Machine-learning estimates, not calculations

fluorite-type strontium fluoride (110)–calcium(001) interface / ML-r²SCAN+rVV10 (remark: this method failed a lab check: a work of adhesion's change between two substrates) / work of separation: 0.51 J/m²
tetragonal bismuth oxyselenide (112) on orthorhombic Ca3SiO(110) / ML-r²SCAN+rVV10 / work of separation: 1.71 J/m²
P-6m2 TaN(10-11) on P-3m1 La2O3(0001) / ML-r²SCAN+rVV10 (remark: this method failed a lab check: work of separation) / work of separation: 2.21 J/m²
C15 YNi2(111) on β-Mo2N(001) / ML-r²SCAN+rVV10 / work of separation: 2.99 J/m²
rhombohedral MgAl2Se4(0001) on rhombohedral manganese titanate (0001) / ML-r²SCAN+rVV10 / work of separation: 0.38 J/m²
Pm-3m LaMg(100) on Pmmn RuB2(001) / ML-r²SCAN+rVV10 / work of separation: 3.19 J/m²
orthorhombic Pd2B(010) on cubic LaPt2(110) / ML-r²SCAN+rVV10 / work of separation: 3.2 J/m²
Pm-3n Nb3Ge(100) on P63/mmc Ti(0001) / ML-r²SCAN+rVV10 / work of separation: 4.31 J/m²
orthorhombic tin monosulfide (100) on cubic aluminum phosphide (111)A / ML-r²SCAN+rVV10 / work of separation: 0.65 J/m²
monoclinic niobium diantimonide (10-1) on orthorhombic aluminum titanate (010) / ML-r²SCAN+rVV10 (remark: this method failed a lab check: work of separation) / work of separation: 0.62 J/m²
cubic yttrium antimonide (100) on β-CdUO4(010) / ML-r²SCAN+rVV10 (remark: this method failed a lab check: work of separation) / work of separation: 1.04 J/m²
I41/amd TiO2(112) on I4/mmm BaO2(001) / ML-r²SCAN+rVV10 / work of separation: 0.78 J/m²